Estimates, from a fitted model

compound | ML-estimated band gap [electron-volts]
Cr2NiO6 [P42/mnm, tetragonal] | 0.69
LiTa3(CO3)4 | 3.66
Al0.92In0.08Sb | 1.62
Er0.94Y0.06Ni0.96Sb | 0.16
Ba0.99Pb0.01ZrO3 | 4.75
FeGa2.9Al0.1 | 0.41
CsCr0.1Ga0.9S3 | 2.15
TmCa3CsTi3O11 | 3.56
In2Hg0.5Zn0.5Se4 | 1.49
La5P2O9Cl3 | 5.18
Cd0.95Zn0.05F2 | 6.81
NaInSe0.4Te1.6 | 1.66
Sr6Ca3GaN7 | 1.54
Sb2Ir0.75Rh0.25 | 0.62
Na6Ta2.47Si1.53S22 | 2.18
Fe2O2.25S0.75 | 1.37
CuGa0.51In0.49Te2 [I-42d, tetragonal] | 1.13
DyGaSeCl4 | 3.54
Ba0.6Sr0.4Pr2ZnO5 | 4.45
Cd3WSe2O10 | 4.07
CaGeS4Zn [Ama2, orthorhombic] | 3.26
Ga0.4Al1.6S3 | 3.69
Cs3AsS3 | 3.04
K2NaLaF6 | 9.34